CH3O4PZn (space group P3m1), (10-10) surface / ML-r2SCAN+rVV10 / surface energy: 0.6 J m⁻²
Li3Nd3Te2O12 (space group Ia-3d) / ML-r2SCAN and HSE06 / optical dielectric constant: 3.5
intermetallic BaPd₃Sn (space group Imma, No. 74) / ML-r2SCAN+rVV10 / bulk modulus B: 83 GPa
tetragonal MnPd(101)/tetragonal ZnGeAs₂(110) interface / ML-r2SCAN+rVV10 (remark: this method failed a lab check) / ideal work of separation: 1.9 J m⁻²
MgCoMn3O8 (space group Pnnm) / ML-HSE06 / optical dielectric constant: 5.0
HgMgS2 (space group Pna21) / ML-r²SCAN / effective mass of electrons: 0.22 m0
Cd3 S1 Se2(1 0 0) slab (space group Cmc2₁, No. 36) / ML-r2SCAN+rVV10 / surface energy: 0.4 J m⁻²
Mo(110) on SnO2(100) (rutile structure) / ML-r2SCAN+rVV10 with HSE06 band edges / φBn: -0.5 eV